Estimates for ideal, clean interfaces

{"compound": "tetragonal LaCuOSe(100) with a bcc Na(110) overlayer", "method": "ML-estimated r2SCAN+rVV10", "remark": "this method failed a lab check: work of separation", "ideal work of separation [J m⁻²]": 0.69}
{"compound": "P6422 TaSi2(10-11) on R-3m Pt2Te3(0001)", "method": "ML-estimated r2SCAN+rVV10", "ideal work of separation [J m⁻²]": 1.05}
{"compound": "monoclinic TaSe₃(001) with an α-MoGe₂(101) overlayer", "method": "ML-estimated r2SCAN+rVV10", "ideal work of separation [J m⁻²]": 1.42}
{"compound": "hexagonal Ti₂InN(0001) with an orthorhombic SrSn(001) overlayer", "method": "ML-estimated r2SCAN+rVV10", "ideal work of separation [J m⁻²]": 2.1}
{"compound": "orthorhombic BeSiN₂(100) with a TaN(11-20) [P-62m] overlayer", "method": "ML-estimated r2SCAN+rVV10", "remark": "this method failed a lab check: work of separation", "ideal work of separation [J m⁻²]": 2.55}
{"compound": "monoclinic YNbO₄(22-1) with a hexagonal WN(0001) overlayer", "method": "ML-estimated r2SCAN+rVV10", "remark": "this method failed a lab check: work of separation", "ideal work of separation [J m⁻²]": 2.06}
{"compound": "hexagonal CdSe(11-20) with a hexagonal Mn₅Ge₃(10-10) overlayer", "method": "ML-estimated r2SCAN+rVV10", "remark": "this method failed a lab check: work of separation", "ideal work of separation [J m⁻²]": 0.9}
{"compound": "trigonal SrZn₂As₂(10-11) with a cubic RuAl(100) overlayer", "method": "ML-estimated r2SCAN+rVV10", "remark": "this method failed a lab check: work of separation", "ideal work of separation [J m⁻²]": 2.96}
{"compound": "perovskite PrScO₃(100) with a hexagonal PtSb(10-10) overlayer", "method": "ML-estimated r2SCAN+rVV10", "remark": "this method failed a lab check: work of separation", "ideal work of separation [J m⁻²]": 0.98}
{"compound": "I4/mmm MoSi2(101) on P2/c InNbO4(110)", "method": "ML-estimated r2SCAN+rVV10", "remark": "this method failed a lab check: work of separation", "ideal work of separation [J m⁻²]": 1.64}
{"compound": "orthorhombic Si₂CN₄(100) with an orthorhombic OsP₂(010) overlayer", "method": "ML-estimated r2SCAN+rVV10", "ideal work of separation [J m⁻²]": 1.22}
{"compound": "tetragonal TaO₂(100) with a tetragonal V₈N(100) overlayer", "method": "ML-estimated r2SCAN+rVV10", "ideal work of separation [J m⁻²]": 3.23}